Properties predicted by machine learning for real and hypothetical materials:

melt-quenched amorphous Ni67Fe17B16 by ML-DFT-r2SCAN (remark: a learned potential made the glass; the modulus is about 15% above a fully relaxed glass's) => elastic modulus 134 GPa
glassy Al62Se38 by ML-r2SCAN+rVV10 (remark: a learned potential made the glass) => elastic modulus 59 GPa
glassy Nb2O5-ZrO2-HfO2 (molar ratio 22:42.7:35.4) by ML-r2SCAN+rVV10 (remark: a learned potential made the glass) => elastic modulus 115 GPa
melt-quenched amorphous Fe70P18Si12 by ML-DFT-r2SCAN (remark: a learned potential made the glass; the modulus is about 15% above a fully relaxed glass's) => elastic modulus 157 GPa
melt-quenched amorphous Co58B22Nb20 by ML-DFT-r2SCAN (remark: a learned potential made the glass; the modulus is about 15% above a fully relaxed glass's) => elastic modulus 191 GPa
melt-quenched amorphous Zr40Hf36Ta15Cu9 by ML-DFT-r2SCAN (remark: a learned potential made the glass; the modulus is about 15% above a fully relaxed glass's) => elastic modulus 78 GPa
glassy Al0.46Hf0.31Si0.23O1.06N0.48 by ML-r2SCAN+rVV10 (remark: a learned potential made the glass) => elastic modulus 157 GPa
glassy Y2O3-Ta2O5 (molar ratio 70:30) by ML-r2SCAN+rVV10 (remark: a learned potential made the glass) => elastic modulus 112 GPa
melt-quenched amorphous Fe62B18Co17Mo3 by ML-DFT-r2SCAN (remark: a learned potential made the glass; the modulus is about 15% above a fully relaxed glass's) => elastic modulus 174 GPa
melt-quenched amorphous Fe48Co42B10 by ML-DFT-r2SCAN (remark: a learned potential made the glass; the modulus is about 15% above a fully relaxed glass's) => elastic modulus 161 GPa
glassy Si0.69N0.15H0.16 (density 2.498 g/cm³) by ML-r2SCAN+rVV10 (remark: a learned potential made the glass) => elastic modulus 126 GPa
glassy Si0.72Hf0.28O0.8N0.8 by ML-r2SCAN+rVV10 (remark: a learned potential made the glass) => elastic modulus 150 GPa
glassy As42Se27Te20Ti11 by ML-r2SCAN+rVV10 (remark: a learned potential made the glass) => elastic modulus 22.5 GPa
glassy Sb56Se26Te18 by ML-r2SCAN+rVV10 (remark: a learned potential made the glass) => elastic modulus 23.9 GPa
amorphous Si89Co11 oxynitride with 35% N by ML-r2SCAN+rVV10 (remark: a learned potential made the glass) => elastic modulus 126 GPa
amorphous Zn60Si40 oxide by ML-r2SCAN+rVV10 (remark: a learned potential made the glass) => elastic modulus 78 GPa
glassy HfO2-SiO2-La2O3-SrO (molar ratio 34.8:33.7:12.4:19.1) by ML-r2SCAN+rVV10 (remark: a learned potential made the glass) => elastic modulus 85 GPa
amorphous Si82B18 oxynitride with 48% N by ML-r2SCAN+rVV10 (remark: a learned potential made the glass) => elastic modulus 139 GPa
glassy Y2O3-Ta2O5 (molar ratio 85:15) by ML-r2SCAN+rVV10 (remark: a learned potential made the glass) => elastic modulus 113 GPa
glassy P86N11La3 by ML-DFT-r2SCAN (remark: a learned potential made the glass; the modulus is about 15% above a fully relaxed glass's) => elastic modulus 47.2 GPa
amorphous Bi81Zr14Al5 oxynitride with 28% N by ML-r2SCAN+rVV10 (remark: a learned potential made the glass) => elastic modulus 56 GPa
melt-quenched amorphous Mo69B18Si13 by ML-DFT-r2SCAN (remark: a learned potential made the glass; the modulus is about 15% above a fully relaxed glass's) => elastic modulus 219 GPa
amorphous Ge86N14 at 1.775 g/cm³ by ML-r2SCAN+rVV10 (remark: a learned potential made the glass) => elastic modulus 69 GPa
glassy ZrO2-Bi2O3-PbO (molar ratio 70.5:13.6:15.9) by ML-r2SCAN+rVV10 (remark: a learned potential made the glass) => elastic modulus 82 GPa